Machine-learning estimates, not calculations

{"formula": "cubic FeNi3(111) on trigonal GST(0001)", "xc": "ML-predicted r²SCAN+rVV10", "remark": "this method failed a lab check: work of separation", "work of separation [J/m²]": 1.53}
{"formula": "zirconium(0001) on top of baddeleyite-structured zirconia(111)", "xc": "ML-predicted r²SCAN+rVV10", "remark": "this method failed a lab check: a work of adhesion's change between two substrates", "work of separation [J/m²]": 2.31}
{"formula": "orthorhombic platinum monogermanide (011) on cubic Mo3Ga(111)", "xc": "ML-predicted r²SCAN+rVV10", "work of separation [J/m²]": 3.78}
{"formula": "I-42d CuPN2(110) on Ama2 Sr2SnS4(010)", "xc": "ML-predicted r²SCAN+rVV10", "work of separation [J/m²]": 0.72}
{"formula": "Fm-3m InTe(111) on Pm-3m TiRu(100)", "xc": "ML-predicted r²SCAN+rVV10", "work of separation [J/m²]": 2.5}
{"formula": "hexagonal Hf3Al3C5(0001) on cubic ruthenium aluminide (100)", "xc": "ML-predicted r²SCAN+rVV10", "work of separation [J/m²]": 5.09}
{"formula": "P63/mmc V2AlC(10-10) on P6/mmm NdGa2(10-12)", "xc": "ML-predicted r²SCAN+rVV10", "work of separation [J/m²]": 2.14}
{"formula": "hexagonal Pt2B(0001) on trigonal Ba5Ta4O15(0001)", "xc": "ML-predicted r²SCAN+rVV10", "remark": "this method failed a lab check: work of separation", "work of separation [J/m²]": 0.69}
{"formula": "Pm-3m SrHg(100) on P-6m2 MoP(10-10)", "xc": "ML-predicted r²SCAN+rVV10", "work of separation [J/m²]": 2.35}
{"formula": "tetragonal Nb4O5(201) on cubic carbon(111)", "xc": "ML-predicted r²SCAN+rVV10", "remark": "this method failed a lab check: work of separation", "work of separation [J/m²]": 4.16}
{"formula": "orthorhombic titanium digermanide (010) on cubic VTc(111)", "xc": "ML-predicted r²SCAN+rVV10", "work of separation [J/m²]": 4.32}
{"formula": "lanthanum(001) on top of W-terminated tungsten carbide (0001)", "xc": "ML-predicted r²SCAN+rVV10", "remark": "this method has passed no lab check, and failed one on pairs that react", "work of separation [J/m²]": 2.72}
{"formula": "cubic bismuth iridate (110) on tetragonal titanium trialuminide (101)", "xc": "ML-predicted r²SCAN+rVV10", "work of separation [J/m²]": 4.57}
{"formula": "Pb(001) on La-ended La2SiO5(010) (X1 oxyorthosilicate structure)", "xc": "ML-predicted r²SCAN+rVV10", "remark": "this method failed a lab check: a work of adhesion's change between two substrates", "work of separation [J/m²]": 0.53}
{"formula": "P63/mmc Co(0001) on Pm-3n V3Ge(110)", "xc": "ML-predicted r²SCAN+rVV10", "work of separation [J/m²]": 4.69}
{"formula": "orthorhombic rhodium(III) oxide (100) on tetragonal calcium hydride bromide (001)", "xc": "ML-predicted r²SCAN+rVV10", "work of separation [J/m²]": 0.85}
{"formula": "hexagonal cobalt(0001) on hexagonal cadmium sulfide (0001)A", "xc": "ML-predicted r²SCAN+rVV10", "remark": "this method failed a lab check: work of separation", "work of separation [J/m²]": 1.73}
{"formula": "hexagonal yttrium diboride (10-11) on tungsten(110) [Pm-3n]", "xc": "ML-predicted r²SCAN+rVV10", "work of separation [J/m²]": 3.53}
{"formula": "cubic hafnium nitride (100) on hexagonal scandium diboride (10-11)", "xc": "ML-predicted r²SCAN+rVV10", "work of separation [J/m²]": 2.12}
{"formula": "Pm-3n Nb3Ge(111) on Fm-3m MgS(100)", "xc": "ML-predicted r²SCAN+rVV10", "remark": "this method failed a lab check: work of separation", "work of separation [J/m²]": 1.45}
{"formula": "tetragonal zirconium dihydride (101) on cubic iron rhodium (100)", "xc": "ML-predicted r²SCAN+rVV10", "work of separation [J/m²]": 3.04}
{"formula": "orthorhombic diniobium carbide (100) on hexagonal gallium nitride (10-10)", "xc": "ML-predicted r²SCAN+rVV10", "remark": "this method failed a lab check: work of separation", "work of separation [J/m²]": 3.68}
{"formula": "Mo(110) on InTaO4(010) (wolframite structure)", "xc": "ML-predicted r²SCAN+rVV10", "remark": "this method failed a lab check: a work of adhesion's change between two substrates", "work of separation [J/m²]": 2.37}
{"formula": "cubic lanthanum tristannide (111) on hexagonal YCo5(0001)", "xc": "ML-predicted r²SCAN+rVV10", "work of separation [J/m²]": 2.92}